A fitted model's guesses (not calculations).

When a neutral bismuth vacancy defect in BiPtCa₄ [C2/c] (bismuth chemical potential at its upper limit) is calculated with ML-r2SCAN meta-GGA, the E_f is 3.0 eV.
When a neutral lanthanum vacancy defect in Ga₉Pd₃La₂ [C2/c] (lanthanum chemical potential at its upper limit) is calculated with ML-r2SCAN meta-GGA, the E_f is 3.3 eV.
When a neutral silver vacancy defect in NbAg₃Te₄ [P-43m] (silver chemical potential at its upper limit) is calculated with ML-r2SCAN+rVV10, the E_f is 0.8 eV.
We ran ML-r2SCAN meta-GGA on a neutral Si vacancy in Na2MnSiSe4 [Pmn21] (Si-rich) and found that its E_f is 3.7 eV.
When a neutral Se vacancy in Ba11Sb4Se5 [Cc] (Se-rich) is calculated with ML-r2SCAN+rVV10, the E_f is 5.0 eV.
When a neutral S vacancy in Zn15Co16ScS32 [P-4] (S-rich) is calculated with ML-r2SCAN meta-GGA, the E_f is 3.8 eV.
We ran ML-r2SCAN meta-GGA on a neutral manganese vacancy defect in AuMn₄Ti₅ [P4/mmm] (manganese chemical potential at its upper limit) and found that its E_f is 1.6 eV.
When a neutral Rh vacancy in RhPd4 [I4/mmm] (Rh-rich) is calculated with ML-r2SCAN meta-GGA, the E_f is 1.2 eV.
We ran ML-r2SCAN+U on a neutral oxygen vacancy defect in FeRb₂P₂O₆ [C2/m] (oxygen chemical potential at its upper limit) and found that its E_f is 4.9 eV.
We ran ML-GGA-PBEsol on a neutral O vacancy in Mg14Ti7O12N9 [P3m1] (O-rich) and found that its E_f is 6.0 eV.
When a neutral magnesium vacancy defect in Al₆Mg₇Rh [P3m1] (magnesium chemical potential at its upper limit) is calculated with ML-r2SCAN meta-GGA, the E_f is 0.3 eV.
When a neutral nitrogen vacancy defect in Cr₂Cs₃N₅ [I4₁] (nitrogen chemical potential at its upper limit) is calculated with ML-r2SCAN meta-GGA, the E_f is 1.5 eV.
When a neutral oxygen vacancy defect in Ta₂SrZnO₇ [Immm] (oxygen chemical potential at its upper limit) is calculated with ML-r2SCAN meta-GGA, the E_f is 5.3 eV.
We ran ML-r2SCAN+rVV10 on a neutral selenium vacancy defect in NbSe₃ (niobium triselenide) [P2₁/m] (selenium chemical potential at its upper limit) and found that its E_f is 1.1 eV.
When a neutral O vacancy in CaNi3Ir4O12 [Im-3] (O-rich) is calculated with ML-r2SCAN meta-GGA, the E_f is 3.2 eV.
We ran ML-r2SCAN+U on a neutral O vacancy in Rb4FeNiGe2O8 [P1] (O-rich) and found that its E_f is 3.6 eV.